ordered Cs0.5K0.5TlO (space group No. 12) was studied in ML-r2SCAN+rVV10, where its estimated band gap equals 1.46 eV.

the GaAs0.75Sb0.25/In0.5625Al0.4375P interface (substrate: In0.3125Ga0.6875As(001)) was studied in ML-HSE06 with spin–orbit coupling (remark: this method failed a lab check), where its valence band offset (GaAs0.75Sb0.25 relative to In0.5625Al0.4375P) equals 0.90 eV.

Within ML-r2SCAN, amorphous 53.8La2O3–46.2SiO2 (mol%) (remark: a learned potential made the glass) is found to have a formation energy per atom (ΔEf) of -3.47 eV atom⁻¹.

an orthorhombic Ba2ZnBi2(110)/zircon-type HfSiO4(100) junction was studied in ML-r2SCAN+rVV10 with HSE06 band edges, where its valence band offset (Ba2ZnBi2 relative to HfSiO4) equals 5.80 eV.

Within ML-r2SCAN, Nb3Ag on a-HfO2 (remark: a learned potential made the glass) is found to have an unrelaxed work of separation of 1.60 J/m^2.

Within ML-r2SCAN, InScTeO6 (space group No. 163) is found to have an effective mass of electrons of 0.42 m₀.

Within ML-r2SCAN, a Ga2Ba2O5(010) slab (space group No. 61) is found to have a surface energy of 0.86 J/m^2.

Within ML-r2SCAN+rVV10, RaSiF6 (space group No. 148) is found to have an effective mass of electrons of 0.49 m₀.

Within ML-r2SCAN with HSE06 band edges, a substitutional F impurity at the O site in Sn3TiO8 (space group No. 71) (remark: further charges may be stable) is found to have a trap level Et − Ev (0/+) of 3.08 eV.

Within ML-r2SCAN, a film of Au3Zn on diamond(111) is found to have an interface energy per unit area of 3.78 J/m^2.

Ag vacancy in Ag2Ga2SeO3 (space group C2) was studied in ML-HSE06 (remark: further charges may be stable), where its trap level Et − Ev (-/0) equals 0.39 eV.

a W3Fe2Ge4(013) slab (space group No. 70) was studied in ML-r2SCAN, where its workfunction equals 4.56 eV.